ML-r2SCAN gives lanthanum palladium silicide (La2Pd2Si) (Immm, orthorhombic) a reflectivity (450 nm) of 45.5 %.
ML-r2SCAN predicts that PrAuZn intermetallic (Pnma, orthorhombic) has a negative of the ratio of the real to the imaginary part of the permittivity at 633 nm of 0.57.
ML-r2SCAN gives NaCuZrSeS2 (Cmcm, orthorhombic) a predicted E_g^dir of 0.57 eV.
ML-r2SCAN predicts that YCa2GeSi (P4/nmm, tetragonal) has a B of 51 GPa.
ML-r2SCAN gives indium rhodium titanium selenide (InRhTiSe4) (Cm, monoclinic) a Θ_D from the first moment of the phonon DOS of 278 K.
ML-r²SCAN+U predicts that Mn4TlGa3GeO15 (P2_1, monoclinic) has an elastic constant C44 of 70.4 GPa.
ML-r2SCAN predicts that Y5Si4Zn (P4/mmm) has a 400–700 nm absorption cross section per volume of a sphere in water in the small-particle limit of 14.7 μm²/μm³.
ML-r²SCAN+rVV10 shifted to the HSE06 gap gives Na2CdBr2Cl2 (I4/mmm, tetragonal) a direct contribution to the absorption coefficient at 589 nm of 0.0 per μm.
ML-r2SCAN predicts that silver scandium tin oxide (Ag3Sc2SnO6) (C2/m, monoclinic) has an ε_2 at 1 eV excluding the intraband (Drude) term of 0.294.
ML-r2SCAN predicts that Mg3Pd3Ga intermetallic (R-3m, rhombohedral) has a DOS at the Fermi level of 0.395 per eV per atom.
ML-r2SCAN predicts that VPd4PtP (P4/mmm) has a cohesion energy of 4.78 eV per atom.
ML-r2SCAN gives Nb2Ru5AuB2 (P4/mbm) a minimum unscreened plasma frequency of 2.29 eV.
ML-r²SCAN+U predicts that Cr5Ni5As2P3O25 (C2/c, monoclinic) has a maximum ω_LO(Γ) of 1032 cm-1.
ML-r²SCAN with HSE06's shift gives amorphous Y59Hf41 oxynitride with 41% N (remark: a learned potential made the glass; this method failed a lab check) a RI at 633 nm of 2.307.
ML-r2SCAN predicts that Sc4AlZn2Pd5Rh (P4, tetragonal) has an elastic constant C44 of 49.3 GPa.
ML-r2SCAN gives Sc6GeSi2 (Immm) an elastic constant C11 of 155 GPa.
ML-r2SCAN gives VMnNiY intermetallic (F-43m, cubic) a reflectivity (650 nm) of 52.3 %.
ML-r²SCAN+U predicts that Rb2Ba2Mn3TeO12 (P-3m1, trigonal) has a m_h* along c of 9.2 m0.
ML-HSE06 gives the Fe_{Pt} defect in sodium platinum selenide (Na2PtSe2) (Cmc2_1, orthorhombic) (remark: further charges may be stable) a donor level (0/1+) below E_c of 1.48 eV.
ML-r2SCAN gives strontium iron tantalum germanide (Sr2FeTa4Ge3) (P-4m2, tetragonal) a free-carrier plasma energy without interband screening of 2.64 eV.
ML-r2SCAN predicts that the CdSiP2 (101) surface (I-42d, tetragonal) has a direction-averaged surface stress (tensile positive) of 2.23 N/m.
ML-r2SCAN gives Ni3Sb2P (Cmc2_1, orthorhombic) a lowest bare plasma energy over all polarisations of 2.95 eV.
ML-r²SCAN+U and PBEsol+U predicts that Cr2O2S (P-3m1) has an intensity of the strongest infrared line of 2008 km/mol.
ML-r2SCAN gives Tm6Hf3Al6Rh8 intermetallic (C2/c, monoclinic) an ε_2 at 2 eV excluding the intraband (Drude) term of 18.6.